Estimates for ideal, clean interfaces

| Crystal | Method | Remark | Work of separation [J/m²] |
|---|---|---|---|
| Zr3Te (100) on top of LaRh (010) | ML-r2SCAN+rVV10 | - | 2.05 |
| R-3m Sb2Te3(0001) on P-3m1 HfS2(0001) | ML-r2SCAN+rVV10 | - | 0.25 |
| SrTl (111) on top of GeS (100) | ML-r2SCAN+rVV10 | this method failed a lab check: work of separation | 0.87 |
| interface between Ru (0001) and TiO2-ended BaTiO3 (001) (cubic perovskite structure) | ML-r2SCAN+rVV10 | this method failed a lab check: a work of adhesion's change between two substrates | 2.25 |
| Lu (10-10) on top of CoGa3 (111) | ML-r2SCAN+rVV10 | - | 3.11 |
| Co2Al9 (001) on top of Ni3P (100) | ML-r2SCAN+rVV10 | - | 3.54 |
| interface between Ca (111) and PbWO4 (101) (scheelite structure) | ML-r2SCAN+rVV10 | this method failed a lab check: a work of adhesion's change between two substrates | 1.35 |
| Zr3Te (100) on top of AgGaS2 (101) | ML-r2SCAN+rVV10 | this method failed a lab check: work of separation | 2.46 |
| Nb2C (201) on top of Er (0001) | ML-r2SCAN+rVV10 | - | 3.65 |
| YB4 (110) on top of SnSe2 (0001) | ML-r2SCAN+rVV10 | this method failed a lab check: work of separation | 2.71 |
| LaH2 (111) on top of TlI (010) | ML-r2SCAN+rVV10 | this method failed a lab check: work of separation | 0.56 |
| Hf (0001) on top of MnPt (101) | ML-r2SCAN+rVV10 | - | 4.27 |
| TiCoSb (110) on top of Na2Se (110) | ML-r2SCAN+rVV10 | - | 0.93 |
| P4/mmm NbRu(101) on P4/mmm K2PdCl4(111) | ML-r2SCAN+rVV10 | this method failed a lab check: work of separation | 1.96 |
| Fm-3m Cu(100) on Pm-3m TiIr3(100) | ML-r2SCAN+rVV10 | - | 4.02 |
| TaN (11-20) [P-6m2] on top of Hf2Te (001) | ML-r2SCAN+rVV10 | - | 2.22 |